Estimates for ideal, clean interfaces

compound  functional  remark  work of separation [J/m²]
Rh (100) on Al (111)  surrogate r²SCAN+rVV10  -  5.5
Cmcm Hf3AlN(001) on P3121 GeO2(10-10)  surrogate r²SCAN+rVV10  this method failed a lab check: work of separation  3.85